Estimates, from a fitted model

Columns: ML-estimated band-gap energy [eV]; ML-estimated compression modulus [GPa]; ML-estimated Debye temperature θ_D [K]; ML-estimated highest zone-centre phonon frequency [meV]; ML-estimated atomic volume Ω [Å³]
orthorhombic EuCdSi₀.₀₅Ge₀.₉₅S₄ (Ama2) = 2.54 44.7 240 52 24
RbNa(NH2)2 = 3.43 17.6 290 380 13.0
Pb₂PdO₄ = 0.92 78 230 74 15.1
HfRb₂Br₆ = 3.97 13.5 130 27 34
KSb5Te8 = 0.44 32.1 160 21 33
BaCeH3.6F2.4 = 2.79 44.6 310 180 13.5
tetragonal Cu₃S₄I (I4̄2m) = 1.89 60 250 45 21
PtTa₂Se₂S₄ = 0.73 55 220 49 20